Rough figures, taken from calculations and perturbed at random

Within approximate DFT-HSE06, Sn on Hf's site next to Sr on Hf's site in monoclinic HfO2 in P21/c (remark: the host may rearrange around Sn_Hf–Sr_Hf(0); the host may rearrange around Sr_Hf(0)) is found to have a pairing energy (neutral pair from neutral constituents, positive = bound) of 0.45 eV.